Surrogate-model predictions

{"compound": "F-43m InSb(110) on F-43m GaN(100)", "method": "ML-predicted r2SCAN+rVV10", "work of separation [J/m²]": 2.1}
{"compound": "Ta(110) grown on Cr3C2(100)", "method": "ML-predicted r2SCAN+rVV10", "work of separation [J/m²]": 5.2}